Surrogate-model predictions

Compound; Method; Remark; Work of separation W_sep [J m⁻²]
ZnIn₂Te₄ (100) with a PbSe (100) overlayer; surrogate r²SCAN+rVV10; -; 0.25
P4/nmm ZrSiS(001) on Fd-3m Bi2Ru2O7(110); surrogate r²SCAN+rVV10; -; 1.5
hexagonal CdSe (10-10) with a NdCuS₂ (001) overlayer; surrogate r²SCAN+rVV10; -; 0.64
TiB₂ (10-11) with a NbGe₂ (10-11) overlayer; surrogate r²SCAN+rVV10; -; 2.7
cubic CdSe (100) with a ScGe (010) overlayer; surrogate r²SCAN+rVV10; this method failed a lab check: work of separation; 1.07
BaAu₂O₄ (112) with a RuSi (100) overlayer; surrogate r²SCAN+rVV10; -; 3.25
Pm-3n Mo3Ga(111) on Fm-3m HfO2(111); surrogate r²SCAN+rVV10; this method failed a lab check: work of separation; 1.89
cubic C (100) with an Y₂Si₂O₇ (110) overlayer; surrogate r²SCAN+rVV10; -; 1.19
LaLuO₃ (100) with a Cu₂GeTe₃ (010) overlayer; surrogate r²SCAN+rVV10; this method failed a lab check: work of separation; 0.98
Cu₃TaSe₄ (100) with a ZrSiSe (001) overlayer; surrogate r²SCAN+rVV10; this method failed a lab check: work of separation; 0.47
Pm-3m Ni3Si(110) on I4/mmm Ba2SnO4(001); surrogate r²SCAN+rVV10; this method failed a lab check: work of separation; 1.56
Pd (100) with a TmTl (100) overlayer; surrogate r²SCAN+rVV10; -; 4.44
Ra (110) with an YZn (111) overlayer; surrogate r²SCAN+rVV10; -; 1.3
Ag (111) with a TaTe₂ (20-1) overlayer; surrogate r²SCAN+rVV10; -; 0.96
Sr (111)/HfC (001); surrogate r²SCAN+rVV10; this method has passed no lab check, and failed one on pairs that react; 1.33
ScTe (10-10) with a Mo (110) overlayer; surrogate r²SCAN+rVV10; -; 1.51
Mg₂GeO₄ (110) with a PdAs₂ (110) overlayer; surrogate r²SCAN+rVV10; this method failed a lab check: work of separation; 1.46
P4/mbm Mo3B2(100) on R-3m LiRhO2(10-14); surrogate r²SCAN+rVV10; this method failed a lab check: work of separation; 4.03
P4/mmm CuAu(101) on Pa-3 MgSe2(110); surrogate r²SCAN+rVV10; this method failed a lab check: work of separation; 1.18
P63/mmc ZrNi3(0001) on R-3m B6O(10-11); surrogate r²SCAN+rVV10; this method failed a lab check: work of separation; 3.92
tetragonal ZrO₂ (101) with a Cu₂CdGeTe₄ (103) overlayer; surrogate r²SCAN+rVV10; -; 0.46
Al (110) with an YbSi₂ (10-11) overlayer; surrogate r²SCAN+rVV10; -; 1.46
Na₂Te (110) with a Mo (110) overlayer; surrogate r²SCAN+rVV10; this method failed a lab check: work of separation; 1.23
AgLaOS (001) with a PtF₄ (100) overlayer; surrogate r²SCAN+rVV10; -; 1.39
MgTiO₃ (10-14) with a TiSi (110) overlayer; surrogate r²SCAN+rVV10; this method failed a lab check: work of separation; 1.65
LaGaO₃ (100) with a ScB₂ (10-11) overlayer; surrogate r²SCAN+rVV10; this method failed a lab check: work of separation; 2.3
Cs₂S₃ (010) with an YP (100) overlayer; surrogate r²SCAN+rVV10; this method failed a lab check: work of separation; 0.41
CuAl (10-1) with an YCu₅ (10-10) overlayer; surrogate r²SCAN+rVV10; -; 3.25
Cu (100) with a LaPb₃ (111) overlayer; surrogate r²SCAN+rVV10; -; 2.02
P63/mmc NiAs(10-10) on P63/mmc Cr2AlC(10-10); surrogate r²SCAN+rVV10; -; 1.56
I4/mmm TaNi2(112) on Pm-3m KMgF3(100); surrogate r²SCAN+rVV10; this method failed a lab check: work of separation; 0.95
TiN(001) on PtCoO2(01−12) (delafossite structure); surrogate r²SCAN+rVV10; this method has passed no lab check, and failed one on pairs that react; 1.99